Surrogate-model predictions

Task: estimate the ML-estimated r²SCAN+rVV10 result for F-43m CdTe(110) on P42/mnm ZnF2(100).
Answer: work of separation 0.47 J/m^2

Q: What does ML-estimated r²SCAN+rVV10 give for I41/amd Sn(110) on P-1 Nb2Se9(001) (remark: this method failed a lab check: work of separation)?
A: The work of separation is 0.69 J/m^2.

Task: estimate the ML-estimated r²SCAN+rVV10 result for the Pm-3m HoHg(100)/P4_2/mnm SnO2(101) interface (remark: this method failed a lab check: work of separation).
Answer: work of separation 4.86 J/m^2

Q: What does ML-estimated r²SCAN+rVV10 give for P63/mmc Hf3Al3C5(0001) on R-3c AlF3(0001) (remark: this method failed a lab check: work of separation)?
A: The work of separation is 1.87 J/m^2.

Q: What does ML-estimated r²SCAN+rVV10 give for the Pm-3m Cu3Au(111)/P6_3/mmc Tm(0001) interface?
A: The work of separation is 3.33 J/m^2.

Task: estimate the ML-estimated r²SCAN+rVV10 result for the Fd-3m LuIr2(100)/Fm-3m NaCl(100) interface (remark: this method failed a lab check: work of separation).
Answer: work of separation 0.61 J/m^2

Q: What does ML-estimated r²SCAN+rVV10 give for the Pm-3n V3Sn(100)/Im-3m Nb(100) interface?
A: The work of separation is 4.24 J/m^2.

Q: What does ML-estimated r²SCAN+rVV10 give for the P6_3/mmc Mg(0001)/I4/mmm Hf3Te2(001) interface?
A: The work of separation is 0.46 J/m^2.

Q: What does ML-estimated r²SCAN+rVV10 give for the P6_3/mmc Ru2B3(10-12)/P6_3/mmc CrSb(10-10) interface?
A: The work of separation is 2.54 J/m^2.

Q: What does ML-estimated r²SCAN+rVV10 give for the F-43m CuCl(110)/Fm-3m NaCl(100) interface?
A: The work of separation is 0.15 J/m^2.

Q: What does ML-estimated r²SCAN+rVV10 give for the I4/mcm Hf2Ge(112)/Fm-3m YB12(111) interface?
A: The work of separation is 4.86 J/m^2.

Q: What does ML-estimated r²SCAN+rVV10 give for Pnma TiB(001) on Ibam Ba2ZnAs2(010) (remark: this method failed a lab check: work of separation)?
A: The work of separation is 1.65 J/m^2.

Q: What does ML-estimated r²SCAN+rVV10 give for a CoAl(110) coating on SrVO3(110) (remark: this method has passed no lab check, and failed one on pairs that react)?
A: The work of separation is 1.4 J/m^2.

Task: estimate the ML-estimated r²SCAN+rVV10 result for R-3m As(0001) on R-3 ZnPdF6(0001) (remark: this method failed a lab check: work of separation).
Answer: work of separation 0.86 J/m^2

Task: estimate the ML-estimated r²SCAN+rVV10 result for the P-6m2 ZrTe(10-11)/P-3m1 SrMg2N2(10-11) interface (remark: this method failed a lab check: work of separation).
Answer: work of separation 1.3 J/m^2

Task: estimate the ML-estimated r²SCAN+rVV10 result for the Fd-3m HfW2(100)/C2/m Hf2Te(001) interface.
Answer: work of separation 2.59 J/m^2

Q: What does ML-estimated r²SCAN+rVV10 give for the P-6m2 ZrTe(10-10)/Fm-3m BaO(100) interface (remark: this method failed a lab check: work of separation)?
A: The work of separation is 0.45 J/m^2.

Task: estimate the ML-estimated r²SCAN+rVV10 result for the P6_3/mmc Lu(0001)/I4/mmm Pt2Si(101) interface.
Answer: work of separation 3.93 J/m^2

Q: What does ML-estimated r²SCAN+rVV10 give for the Fm-3m Al(111)/P2_1/c MoO2(010) interface?
A: The work of separation is 3.01 J/m^2.

Task: estimate the ML-estimated r²SCAN+rVV10 result for the Pm-3m MgAu(110)/I-42m V3S(100) interface.
Answer: work of separation 2.33 J/m^2

Task: estimate the ML-estimated r²SCAN+rVV10 result for P42/nmc HgI2(001) on Cmce Ba5Sb4(201).
Answer: work of separation 1.13 J/m^2

Task: estimate the ML-estimated r²SCAN+rVV10 result for Im-3m Li(110) on I4/mcm Ta5Si3(110).
Answer: work of separation 2.31 J/m^2

Task: estimate the ML-estimated r²SCAN+rVV10 result for the P6_3/mcm Sc5Ge3(10-10)/R-3m MoB2(10-14) interface.
Answer: work of separation 3.56 J/m^2

Task: estimate the ML-estimated r²SCAN+rVV10 result for the Fm-3m Au(110)/Cmcm ZrSi2(021) interface.
Answer: work of separation 2.6 J/m^2

Q: What does ML-estimated r²SCAN+rVV10 give for the Pnnm Ti2Se(100)/Fm-3m Ac(111) interface?
A: The work of separation is 2.13 J/m^2.

Task: estimate the ML-estimated r²SCAN+rVV10 result for the P6_3/mmc MnAs(10-11)/P2/c InNbO4(010) interface (remark: this method failed a lab check: work of separation).
Answer: work of separation 1.01 J/m^2

Task: estimate the ML-estimated r²SCAN+rVV10 result for P63/mmc Ru(0001) on P-3m1 Co2AlSi2(0001).
Answer: work of separation 4.35 J/m^2

Task: estimate the ML-estimated r²SCAN+rVV10 result for the P6/mmm ZrB2(11-20)/I4_1md TaAs(001) interface.
Answer: work of separation 4.99 J/m^2

Q: What does ML-estimated r²SCAN+rVV10 give for R-3m PtTe(0001) on I-4 Ti3Ge(110)?
A: The work of separation is 1.75 J/m^2.

Q: What does ML-estimated r²SCAN+rVV10 give for a Sb(0001) coating on Y2Si2O7(111) (remark: this method failed a lab check: a work of adhesion's change between two substrates)?
A: The work of separation is 0.35 J/m^2.

Task: estimate the ML-estimated r²SCAN+rVV10 result for P-6m2 LiPd(10-11) on I4/mcm CuAl2(110).
Answer: work of separation 2.69 J/m^2

Q: What does ML-estimated r²SCAN+rVV10 give for the P6_3/mmc Tl(0001)/Pm-3m ThRh3(111) interface?
A: The work of separation is 2.23 J/m^2.